{"formula": "monoclinic Y3Mn6Al7Pd17", "sg": "C2/m", "xc": "ML-r2SCAN", "elastic constant (C13) [GPa]": 95}
{"formula": "monoclinic La3DyGa24Os4", "sg": "Cm", "xc": "ML-r2SCAN", "elastic constant (C13) [GPa]": 59}
{"formula": "hexagonal Ba4Mg3Ag", "sg": "P-6m2", "xc": "ML-r2SCAN", "elastic constant (C13) [GPa]": 8}
{"formula": "SrMg3Ag2", "sg": "P6/mmm", "xc": "ML-r2SCAN", "elastic constant (C13) [GPa]": 30}
{"formula": "monoclinic Al5In5Ga2Au6", "sg": "Pm", "xc": "ML-r2SCAN", "elastic constant (C13) [GPa]": 67}
{"formula": "monoclinic Rb2Li2CaBr6", "sg": "C2/m", "xc": "ML-r²SCAN+rVV10", "elastic constant (C13) [GPa]": 10}
{"formula": "tetragonal Ca2Rh4AlSi3", "sg": "P-4m2", "xc": "ML-r2SCAN", "elastic constant (C13) [GPa]": 116}
{"formula": "orthorhombic Li5Ni3Hg2P5O20", "sg": "P2221", "xc": "ML-r²SCAN+U", "elastic constant (C13) [GPa]": 64}
{"formula": "monoclinic Sr3Pt4Al7", "sg": "C2/m", "xc": "ML-r2SCAN", "elastic constant (C13) [GPa]": 56}
{"formula": "rhombohedral SrZnTi2O6", "sg": "R3", "xc": "ML-r2SCAN", "elastic constant (C13) [GPa]": 82}
{"formula": "tetragonal Sr2Cu3AgGa4", "sg": "P-4m2", "xc": "ML-r2SCAN", "elastic constant (C13) [GPa]": 60}
{"formula": "Y2ThSe5", "sg": "Pnma", "xc": "ML-r2SCAN", "elastic constant (C13) [GPa]": 49}